Estimated by a model fitted to DFT

formula & symmetry & system & functional & remark & result \\
\hline
monoclinic HfO2 & P21/c & interstitial Na next to a single O interstitial & ML-HSE06 & - & fixed-charge binding energy for Na_i(+1) + O_i(0) → Na_i–O_i(+1) 0.27 eV \\
wurtzite AlN & - & substitutional Ag on the Al site in the first coordination shell of one Ca atom in place of a host Al atom & ML-predicted HSE06 & - & binding energy (positive if they attract) (Ag_Al(-2) + Ca_Al(-1) → Ag_Al–Ca_Al(-3)) -0.88 eV \\
wurtzite ZnO & P63mc & N_i defect as a nearest neighbour of substitutional In on the Zn site & ML-estimated HSE06 & - & association energy for In_Zn(+1) + N_i(-1) → In_Zn–N_i(0) 0.79 eV \\
zinc-blende ZnS & - & Zr on Zn's site next to interstitial F & ML-estimated HSE06 & - & charge-neutral pair binding energy 2.63 eV \\
α-Al2O3 & - & complex of chlorine replacing an oxygen atom and sulfur on the oxygen site & surrogate HSE06 & shallow levels aren't counted & transition level above valence band (+2/+1) 1.41 eV \\
α-quartz SiO2 & P3221 & As on Si's site next to Cd on Si's site & ML-predicted HSE06 & - & binding energy with pair and constituents neutral 4.3 eV \\
BN & - & interstitial Co atom in the -1 charge state, hexagonal & ML-r2SCAN & - & kinetic barrier to long-range diffusion 0.19 eV \\
CuAu-I ordered InGaAs2 & P-4m2, tetragonal & complex of In-site Ta and vanadium at an interstitial site, long-range-ordered alloy & surrogate HSE & - & binding energy of the complex (neutral pair from neutral constituents, > 0 is attractive) 0.63 eV \\